The numbers that follow are not calculations or measurements: all are machine-learned estimates of what the specified method would give. Some random noise has been added.

This section concerns the Cl_{Ge}–P_{Ge} complex in Ge (germanium), whose binding energy for neutral pair from neutral constituents (positive = bound) in estimated DFT-HSE06 is 1.5 eV.
What does estimated DFT-HSE06 give for the pairing energy for neutral pair from neutral constituents (isolated defects minus complex) of a vacancy of Sr next to Cl on O's site in tetragonal SrTiO3 (I4/mcm)? about 3.75 eV.
Estimated DFT-r2SCAN | the O_i defect where BeAu meets Si(111) (remark: an idealized interface) | dopant segregation energy | -0.94 eV
The estimated DFT-r2SCAN functional places the segregation energy (energy change on moving the dopant from inside the semiconductor to its most stable interface site) for one Ru atom in an interstitial position sitting between the NbO film and the Si(111) surface (remark: an idealized interface) at -0.50 eV.
With exchange and correlation described by estimated DFT-HSE06, the E_bind (energy cost of separating the pair) for neutral defects for the Sn-N pair (Sn_Ge–N_i) in zinc-blende SiGe (F-43m, No. 216, an ordered alloy) is 0.19 eV.
Estimated bulk-to-interface segregation energy for an interface between Os and Si(100) containing Se occupying one Si site (remark: an idealized interface) (estimated DFT-r2SCAN): about -2.2 eV.
With estimated DFT-HSE06, the pair binding energy (positive means attraction) for neutral pair from neutral constituents for an Au substitutional next to a H substitutional in germanium (Ge) is 1.3 eV.
If you need the binding energy Eb (neutral defects, > 0 is attractive) for the Cu_{Sn}–V_{O} center in rutile SnO₂ (P4₂/mnm), estimated DFT-HSE06 gives 3.8 eV.
The entry for Ni_i-Mn_i in Si records the estimated DFT-HSE06 binding energy (positive if they attract) (between neutral defects) as 1.3 eV.
The table lists the estimated DFT-HSE06 binding energy of the complex for neutral defects (energy cost of separating the pair) for the gold–antimony complex (Au_i–Sb_Be) in wurtzite BeO (P6_3mc) as 2.8 eV.
For substitutional Ti on the Ga site paired with substitutional Se on the N site in alpha-GaN, the association energy (positive if bound) for neutral defects expected from estimated DFT-HSE06 is 0.8 eV.
